ML estimates (not first-principles results):

crystal	theory	result
junction between Al0.1875In0.8125P and In0.8125Al0.1875As0.6875P0.3125, strained to InP (001)	ML-HSE06 with spin–orbit coupling	estimated energy gap of In0.8125Al0.1875As0.6875P0.3125 1.0 eV
junction between In0.1875Al0.125Ga0.6875As0.9375P0.0625 and Ga0.5625Al0.4375As, strained to GaAs (001)	ML-HSE06 with spin–orbit coupling	estimated energy gap of Al0.4375Ga0.5625As 1.9 eV
junction between In0.3125Al0.3125Ga0.375As0.3125P0.6875 and Ga0.3125In0.6875Sb, strained to InAs0.375Sb0.625 (001)	ML-HSE06 with spin–orbit coupling	estimated energy gap of In0.6875Ga0.3125Sb 0.12 eV
junction between Ga0.625In0.375As and In0.25Al0.75As0.875Sb0.125, strained to InP (001)	ML-HSE06 with spin–orbit coupling	estimated energy gap of In0.25Al0.75As0.875Sb0.125 1.7 eV
junction between In0.625Al0.25Ga0.125As and In0.125Al0.3125Ga0.5625As0.5625Sb0.4375, strained to GaSb (001)	ML-HSE06 with spin–orbit coupling	estimated energy gap of In0.125Al0.3125Ga0.5625As0.5625Sb0.4375 0.7 eV
junction between Al0.75In0.25As and Ga0.4375Al0.5625As, strained to GaAs (001)	ML-HSE06 with spin–orbit coupling	estimated energy gap of Al0.5625Ga0.4375As 2.0 eV
junction between InP0.8125As0.1875 and Ga0.625In0.375As, strained to GaP0.75Sb0.25 (001)	ML-HSE06 with spin–orbit coupling	estimated energy gap of In0.375Ga0.625As 0.8 eV
junction between Mg0.25Zn0.75Se and GaSb0.1875As0.8125, strained to GaAs (001)	ML-HSE06 with spin–orbit coupling	estimated energy gap of GaAs0.8125Sb0.1875 1.0 eV
junction between Ga0.625In0.375P and Al0.9375In0.0625As, strained to Al0.4375Ga0.5625As0.625Sb0.375 (110)	ML-HSE06 with spin–orbit coupling	estimated energy gap of In0.0625Al0.9375As 1.9 eV
Al0.0625Ga0.9375As/Al0.6875Ga0.3125As on InP(001)	ML-HSE06 with spin–orbit coupling	estimated energy gap of Al0.6875Ga0.3125As 1.6 eV
junction between In0.8125Al0.125Ga0.0625As and In0.8125Al0.1875As0.125P0.875, strained to InP (001)	ML-HSE06 with spin–orbit coupling	estimated energy gap of In0.8125Al0.1875As0.125P0.875 1.6 eV
junction between Ge0.5Si0.5 and Hg0.25Zn0.4375Cd0.3125S, strained to GaAs (110)	ML-HSE06 with spin–orbit coupling	estimated energy gap of Hg0.25Zn0.4375Cd0.3125S 1.9 eV